Calculated results with some random noise added

## beta-gallium oxide [C2/m, no. 12], defect pair of a beryllium atom occupying a gallium lattice site and a titanium atom occupying a gallium lattice site (BeGa–TiGa)
approximate hybrid DFT (HSE06) results
binding energy (positive if they attract) (Be_Ga(0) + Ti_Ga(+1) → Be_Ga–Ti_Ga(+1)): -0.14 eV